Output of a DFT surrogate for known or invented materials (not first-principles results):

Calculations on an AlAs₁₋ₓPₓ (x = 0.1875)/Zn₀.₇₅Mg₀.₂₅S₀.₁₈₇₅Se₀.₈₁₂₅ heterostructure on GaAs(001) with ML-HSE06 + SOC (remark: this method failed a lab check) yield a conduction-band edge of the second layer above that of the first layer of -0.02 eV.
With ML-DFT-r2SCAN, we obtain for cubic Pd₆InO₈ [Fm3̄m] an estimated bandgap of 0.00 eV.
Calculations on TaIr₃(110)/InNbO₄(111̄) with ML-r2SCAN+rVV10 (remark: this method failed a lab check) yield an interface separation energy of 2.41 J/m².
With ML-RPBE, we obtain for the (001) surface plane of tetragonal ZrVSb [I4/mmm] an adsorption energy of OH calculated with the RPBE functional of -1.04 eV.
Calculations on the interface of AgNbO₃ with BiAl₀.₇₅Sc₀.₂₅O₃, pseudomorphic on KTaO₃(001) with an ML model of a dielectric-dependent hybrid + SOC (remark: this method failed a lab check) yield a conduction-band edge of the second layer above that of the first layer of 0.59 eV.
Calculations on cubic YMg₅ [F4̄3m] with ML-DFT-r2SCAN yield a shear modulus μ of 26.2 GPa.
Calculations on the TlInTe₂(100)/monoclinic HfZrO₄(001) [ferroelectric hafnia (100)] interface with ML-r2SCAN+rVV10 with HSE06 band edges yield a valence-band edge of the film above that of the substrate of 3.04 eV.
Calculations on MgIn2 [Pnma] with ML-r2SCAN, quasi-harmonic to first order yield a r2SCAN-calculated average linear thermal expansivity at T = 300 K of 23.1 ×10⁻⁶ K⁻¹.
Calculations on a S vacancy defect in rhombohedral arsenious sulfide (As₂S₃) [R3̄m] (at the allowed chemical potentials that minimize its formation energy) with ML-r2SCAN+rVV10 with HSE06 band edges (remark: further charges may be stable) yield a defect formation energy E^f for a mid-gap Fermi level of 0.49 eV.
With ML-RPBE, we obtain for the (102̄) surface plane of monoclinic Ta₆W₃Ru [P2₁/m] an O adsorption energy (RPBE) of -2.25 eV.
Calculations on monoclinic Ga₂AlAt₃ [C2/m] (temperature: 300 K) with ML-r2SCAN+rVV10 yield a κ_lat without phonon-isotope scattering of 1.04 W/(m·K).
Calculations on HfRu(110)/Y₃TaO₇(100) with ML-r2SCAN+rVV10 (remark: this method failed a lab check) yield an interface separation energy of 1.66 J/m².
Calculations on Tb2SiO4Se [Pbcm] with ML-DFT-r2SCAN yield an average electron effective mass of 1.44 m_e.
Calculations on CaLa2ZrN4 [I4/mmm] with ML-DFT-HSE06 yield an estimated bandgap of 0.64 eV.
With ML-DFT-r2SCAN, we obtain for cubic PaIr [Pm3̄m] a bulk modulus of 173 GPa.
With ML-DFT-HSE06, we obtain for YSeF [P21/m] an estimated bandgap of 3.15 eV.
With ML-DFT-r2SCAN, we obtain for the c-BN(110)/Yb₃Si₅ interface an interface energy E_int of 3.41 J/m².
Calculations on a neutral N vacancy defect in rhombohedral SrTh₂(CN₂)₂N₂ [R3̄m] (μ_N at the N-rich limit) with ML-DFT-r2SCAN yield an energy of formation of 3.65 eV.
With ML-r2SCAN+U, we obtain for monoclinic Ra₂CaNpO₆ [C2/m] a hole effective mass mp* of 13.8 m_e.
With ML-r2SCAN+rVV10, we obtain for amorphous Pb₃₀.₉Zr₁₃.₉O₄₈N₇.₂ (remark: a learned potential made the glass) a modulus of elasticity in tension of 43.9 GPa.
Calculations on cubic NiIrZnGa [F4̄3m] with ML-DFT-r2SCAN yield a ħω_p of 5.76 eV.
Calculations on a Ga-on-Si substitution in monoclinic SiSeS [P2₁/c] with an ML model of the study of a defect (r2SCAN+rVV10, against HSE06's band edges) (remark: further charges may be stable) yield a formation energy of the defect with the Fermi level at mid-gap, under growth conditions that favour it of 0.31 eV.
With ML-r2SCAN+rVV10, we obtain for In₀.₄₇W₀.₃Zr₀.₂₃Ox glass (remark: a learned potential made the glass) a modulus of elasticity in tension of 84 GPa.
Calculations on Pt(111) on MgGa2O4(001) (spinel structure) with ML-r2SCAN+rVV10 with HSE06 band edges yield a φBn of 2.35 eV.